Estimates, from a fitted model

Columns: ML-estimated formation enthalpy [eV atom⁻¹]; ML-estimated highest phonon frequency [wavenumbers]; ML-estimated isotropic shear modulus [GPa]; ML-estimated thermal conductivity λ [W/(m K)]
Cr7B3: -0.30 667 184 30.6
Be1 Pt3 S6 Se1: -0.50 522 32.8 7.2
Y4Ge23Pd6: -0.45 248 41.0 13.2
Al3 Cl1 [P-1]: -0.55 398 26.4 19.8
Ag4 Bi2 Br1 Lu1 O6: -1.27 603 22.7 0.63
F1 O1 Pr1: -4.16 439 58 4.90
K3 O4 Sb1: -1.85 652 18.9 2.31
Co4Ge13: -0.11 285 65 16.4